- Tb2S3 (Pnma), Hf on Tb's site: ML-r²SCAN with HSE06 band edges (remark: further charges may be stable; 4f levels left out) (+1/0) thermodynamic transition level below the conduction band edge 0.01 eV
- La2GaN3 (C2/c), Al_La: ML-HSE (remark: further charges may be stable) (+1/0) thermodynamic transition level below the conduction band edge 2.30 eV
- MoSeS (P-6m2), P_S: ML-r²SCAN+rVV10 with HSE06 band edges (remark: further charges may be stable) (+1/0) thermodynamic transition level below the conduction band edge 1.03 eV
- orthorhombic LaS2, F_S: ML-HSE (remark: further charges may be stable) (+1/0) thermodynamic transition level below the conduction band edge 0.23 eV